Within ML-r2SCAN+rVV10, Ga₂AsP(001) [zincblende (100)] with a BiNbO₄(010) overlayer, lattice match 2 (remark: this method failed a lab check) is found to have an ideal work of separation of 1.06 J/m².